# Surrogate-model predictions for possibly hypothetical materials (not simulated directly)

| formula | space group | functional | intensity reflection coefficient at 450 nm [%] |
|---|---|---|---|
| Mg7Al7Ga2Re4Mo2 | P21/m | ML-r2SCAN | 52 |
| ScSrP | P2₁/m, no. 11 | ML-r2SCAN | 27 |
| PrCu4Sb12 | Im-3 | ML-r2SCAN | 64 |
| SrCdGe | P6₃/mmc, no. 194 | ML-r2SCAN | 48 |
| Al₃CoB₂P₂ | P6₃/mmc, no. 194 | ML-r2SCAN | 46 |
| Sr₆Zn₆Ga₂₂Cu₃ | Pnma, no. 62 | ML-r2SCAN | 65 |
| Sc₂Nb₃As₄ | P2₁/c, no. 14 | ML-r2SCAN | 44 |
| ScNbWC₃ | P3̄1m, no. 162 | ML-r2SCAN | 41 |
| Y₃AlFeSi₄ | P3̄m1, no. 164 | ML-r2SCAN | 46 |
| Sr₄Sc₉Ni₉As₆Rh₉ | P3m1, no. 156 | ML-r2SCAN | 46 |
| Sc2Ni2Zn15 | I4/m | ML-r2SCAN | 57 |
| CaAgCuAl | C2/m, no. 12 | ML-r2SCAN | 57 |